Values estimated by a neural network for real and hypothetical materials (not first-principles results).

At the ML-r²SCAN level, CaRh6SiZr3 in No. 187 shows a reflectance (450 nm) of 50.6 %.

According to ML-r²SCAN, BaPd2GeAs in No. 139 has a reflectance (450 nm) of 35.8 %.

At the ML-r²SCAN level, Cu5AuZn2 in Pbam shows a reflectance (450 nm) of 53.3 %.

According to ML-r²SCAN, MgHf2Pd3 in No. 123 has a reflectance (450 nm) of 31.3 %.